Note: every value here is a machine-learned estimate of the named method's result; none was calculated or measured. Some random noise has been added.

This section concerns the interface between Ag(001) and WSi2(001) (molybdenum disilicide structure) containing N at 4.3 atoms per nm² (remark: this method has passed no lab check, and failed one on pairs that react), whose work of adhesion (energy per area to part the interface into relaxed surfaces, leaving the impurity where the energy is lower) in surrogate r2SCAN+rVV10 is 1.8 J/m².
The surrogate HSE06 functional places the complex binding energy (sum of the two neutral formation energies minus that of the neutral pair) for the La-on-Si substitution adjacent to a single C atom replacing Ge in SiGe (F-43m) at 1.83 eV.
For reference, the surrogate HSE06 binding energy (drop in energy from two distant neutral defects to one neutral pair) for a single Sb atom replacing N next to the Au interstitial in GaN is 0.5 eV.
The defect binding energy (pair and separate parts all uncharged, positive means bound) obtained with surrogate HSE06 for zinc-blende GaP containing Te substituting for P and the Mo_Ga substitutional defect as nearest neighbours is 0.4 eV.
For a complex of a single Fe interstitial and P at a site normally held by As at nearest-neighbour separation in BAs (F-43m), we find the surrogate HSE06 binding energy (energy released when two neutral defects form a neutral pair) to be about 0.9 eV.
What does surrogate r2SCAN give for the energy of segregation (dopant at the optimal interface site minus dopant in the semiconductor) of the Sc/SiGe(110) interface with Zn on a host lattice site (remark: an idealized interface)? -1.12 eV.
Density functional theory with surrogate HSE06 puts the neutral-pair binding energy for the nearest-neighbour configuration of one Cr atom in place of a host Ge atom and O substituting for Si in SiGe, ordered as zinc blende (the real alloy is random) at 2.1 eV.
Checked the surrogate HSE06 neutral binding energy (referenced to the two isolated neutral defects, positive if pairing is favoured) for the nearest-neighbour pair of one W atom in place of a host B atom and an extra Li atom between lattice sites in bulk hexagonal BN and got 1.9 eV.
According to surrogate HSE06, the binding energy (separated minus paired, all defects neutral) for the 1NN complex of Bi on the Ge sublattice with O at a site normally held by Ge in germanium equals about 1.7 eV.
For a defect pair in zinc-blende InP with substitutional B on the In site next to a single Fe interstitial, the pair binding strength (energy by which the neutral pair lies below its separate neutral constituents) at the surrogate HSE06 level of theory is 1.6 eV.
The relaxed work of separation (cost per unit area of detaching the film, with the impurity on the more favourable face) for a film of NiAl(110) on WSi-ended W5Si3-type W5Si3(110) with 10.5 atoms of F per square nanometre at the interface (remark: not checked against measurements), according to surrogate r2SCAN, is 0.2 J/m².
If you need the work of adhesion (energy per area to part the interface into relaxed surfaces, leaving the impurity where the energy is lower) for the K(110)/TiSi(001) (FeB structure) junction incorporating 4.2e14 atoms/cm² of H (remark: not checked against measurements), surrogate r2SCAN gives 0.9 J/m2.
Note that the surrogate HSE06 pair binding energy (neutral charge states, negative if unbound) for an interstitial Zn atom next to the P_O substitutional defect in rutile SnO2 is about 2.1 eV.
Density functional theory with surrogate r2SCAN puts the segregation energy (minimum dopant energy over interface sites minus its energy within the semiconductor) for interstitial B at the boundary between Ge(110) and a film of TaSi2 (remark: an idealized interface) at -3.0 eV.
In the case of an interface holding an amount of F equivalent to 0.23 ML between Cu(001) and TiN(001) (rock salt structure) (remark: not checked against measurements), the work of separation (relaxed separated slabs minus the joined interface, per unit area, with the impurity on its preferred side) from surrogate r2SCAN is 0.42 J/m2.
